Estimated by a model fitted to DFT

We ran estimated r²SCAN+rVV10 on P4/mbm Hf₃Si₂ (100)/P4₂/mnm GeO₂ (100) (remark: this method failed a lab check: work of separation) and found that its work of separation is 2.8 J/m^2. We ran estimated r²SCAN+rVV10 on the zircon-structured ScPO₄ (100)–TiAl (101) interface (remark: this method failed a lab check: a work of adhesion's change between two substrates) and found that its work of separation is 0.9 J/m^2. When Fd-3m Si(110) on R-3m Bi2Te2Se(0001) is calculated with estimated r²SCAN+rVV10, the work of separation is 0.5 J/m^2. When I4/mcm W₂B (001)/I4₁/amd YSi₂ (001) is calculated with estimated r²SCAN+rVV10, the work of separation is 5.6 J/m^2. We ran estimated r²SCAN+rVV10 on P4/mmm Ca3BN3(110) on Pnna BiTaO4(010) and found that its work of separation is 0.8 J/m^2. We ran estimated r²SCAN+rVV10 on Fd-3m CoCr₂O₄ (100)/P4/nmm BiOF (001) and found that its work of separation is 1 J/m^2. When P6₃/mmc Cd (0001)/P4/mbm Hf₃Si₂ (100) is calculated with estimated r²SCAN+rVV10, the work of separation is 2.2 J/m^2. We ran estimated r²SCAN+rVV10 on P4/nmm Bi2OS2(001) on Fm-3m SnTe(100) and found that its work of separation is 0.4 J/m^2.